ML estimates (not simulated directly):

Formula; Space group; Functional; Average phonon frequency [cm⁻¹]
titanium palladium silicide TiPdSi; Pnma, no. 62; ML-r2SCAN; 235
zirconium tantalum nitride ZrTaN2; R-3m, no. 166; ML-r2SCAN; 324
Ca5Fe6O4F4; Cmcm; ML-r²SCAN+U; 250
Co-Ga-Ta compound Co4Ga3Ta; P4/mmm, no. 123; ML-r2SCAN; 190
Be8SiSn2Te13; P1; ML-r2SCAN; 217
neodymium magnesium platinum oxide Nd2MgPtO6; P21/c, no. 14; ML-r2SCAN; 341
strontium manganese nickel oxide Sr12Mn4NiO21; R-3c, no. 167; ML-r²SCAN+U; 305
ordered MnGa0.5Al0.5Se2; I-4, no. 82; ML-r2SCAN; 161
In8CuAg16Pt7; P3m1; ML-r2SCAN; 104
lanthanum titanium ruthenium oxide LaTiRuO6; P312, no. 149; ML-r²SCAN+U; 352
potassium yttrium silver sulfide KY2AgS4; Cmcm, no. 63; ML-r2SCAN; 171
Mg3Ta4Nb2O18; P1; ML-r2SCAN; 381
Ra4OI6; P63mc, no. 186; ML-r²SCAN+rVV10; 87
barium aluminum molybdenum oxide Ba2AlMoO6; R-3m, no. 166; ML-r2SCAN; 332
ordered CsSr0.5Ca0.5I3; Fm-3m, no. 225; ML-r²SCAN+rVV10; 77
monoclinic LuOF; -; ML-r2SCAN; 293